Estimates, from a fitted model

ML-estimated Debye temperature Θ_D [K]:
RbNbCuTe3 = 156
AsBaCuF [P4/nmm] = 264
calcium gallium tin oxide Ca$_2$Ga$_2$Sn$_2$O$_9$ [Pbcn] = 466
Ag3FePCO7 = 278
calcium zirconium sulfide Ca$_2$ZrS$_4$ = 319
GdAl3Pd = 353
LaRu4Al12 = 434
Co2Ce0.05Ti0.95Ga = 445
LuHf6Be13Te2Rh = 388
Cs6Ba3Si9Sn2Se26 = 159
Fe2NiPd0.06Pt0.94 = 337
Na0.95Li0.05BH8O7 = 433
Hf$_{0.87}$Te$_2$Ti$_{0.13}$ [P-3m1] = 170
intermetallic YBiAu [P6$_3$mc] = 195
Cr$_2$Al$_{10}$Sm = 487
calcium magnesium arsenide CaMgAs = 341
intermetallic ErMgCu$_4$ = 293
manganese zirconium boride Mn$_{0.15}$Zr$_{0.85}$B$_2$ = 831
Au0.15Cu0.85Se2 = 232
magnesium nickel osmium oxide MgNi$_3$Os$_4$O$_{12}$ = 456
titanium tin arsenide TiSnAs = 329
Nd2Se3O12 = 316
intermetallic LaIrSn$_3$ [I4mm] = 235
Mn$_{2.46}$Cu$_{0.2}$B$_2$Rh$_5$ = 358